Predictions of a model fitted to DFT for materials that may not exist

We ran ML-r2SCAN+rVV10 on a-Sn0.46La0.33In0.21Ox (remark: a learned potential made the glass) and found that its energy of formation is -2.40 eV/atom. We ran ML-r2SCAN+rVV10 on a-Si0.62Mg0.17Al0.13Sr0.08Ox (remark: a learned potential made the glass) and found that its energy of formation is -3.05 eV/atom. We ran ML-r2SCAN+rVV10 on a-Ta0.46Ti0.27Al0.27Ox (remark: a learned potential made the glass) and found that its energy of formation is -3.13 eV/atom. We ran ML-r2SCAN+rVV10 on a-Zr0.57Si0.28N0.15 (mass density 3.055 g cm⁻³) (remark: a learned potential made the glass) and found that its energy of formation is -0.60 eV/atom.